Surrogate-model predictions

crystal & symmetry & case & theory & binding energy of the complex (E$_F$ = E$_v$ + E$_g$/2, positive = bound) [eV] \\
\hline
HfO$_2$ & Pca2$_1$, no. 29 & nitrogen–hafnium defect pair (N$_\text{O}$–Hf$_\text{i}$) & ML-HSE06 & 1.58 \\